Learned estimates of DFT results for real and hypothetical materials

[ML-r2SCAN+U and HSE06] SrCsO₃ (P2₁/c, #14): static permittivity = 10.0
[ML-r2SCAN with HSE06 band edges] SrMgP₃O₂N₅ (P2₁/c, #14), C(N), at the defect's most favorable μ limit (remark: further charges may be stable): formation energy with Fermi level in mid gap = 1.69 eV
[ML-r2SCAN+rVV10] Nb₂O₅(110)/Os(0001) interface (remark: this method failed a lab check): work of separation = 1.39 J/m²
[ML-r2SCAN meta-GGA] Y₃CeN₄ (Pm3̄m, #221): bulk modulus = 163 GPa
[ML-r2SCAN+rVV10 with HSE06 band edges] 1L-SnO/TiS₂ interface (remark: this method failed a lab check): electron barrier = 3.22 eV
[ML-r2SCAN meta-GGA] Sn₃Ti/a-HfO₂, interfacial oxygen 2 nm⁻² (remark: a learned potential made the glass): unrelaxed work of separation = 2.09 J/m²
[ML-HSE06 hybrid DFT] Zn₃TeS₂ (Cc, #9), In(Zn) (remark: further charges may be stable): transition level above valence band (+1/0) = 2.42 eV
[ML-r2SCAN+rVV10 with HSE06 band edges] ScAl₃N₄(010) (Cm) [wurtzite (11-20)]/BaSnO₃(110) (Pm3̄m) heterojunction: valence offset (film less substrate) = 1.54 eV
[ML-r2SCAN+rVV10] SrLiCe2Br19 (P2/m) (remark: without LO-TO splitting): top optical phonon = 266 cm⁻¹
[ML-r2SCAN+rVV10] Li2HgSiSe3S (Cm), (001) surface: surface energy = 0.42 J/m²
[ML-r2SCAN meta-GGA] (112̄1) Ga₂Si surface (P6₃/mmc, #194): work function = 4.29 eV
[an ML model of a dielectric-dependent hybrid+SOC] PbZrO₃/AgSbO₃ on SrZrO₃(001) (remark: this method failed a lab check): hole barrier from the first layer into the second = 0.16 eV
[ML-r2SCANh] Bi2CdSe4 (R-3m): static permittivity = 48.4
[ML-r2SCAN+D3] amorphous As33Sb15Th6Te34Se12 (remark: a learned potential made the glass): formation energy = -0.06 eV/atom
[ML-r2SCAN with HSE06 band edges] Ag₃BO₃ (R3̄c, #167), N(O) (remark: further charges may be stable): transition level above valence band (0/-1) = 1.60 eV
[ML-HSE06 hybrid DFT] a-Si₀.₆₂La₀.₃₈O₁.₈₁ (remark: a learned potential made the glass): estimated gap with tail states = 5.80 eV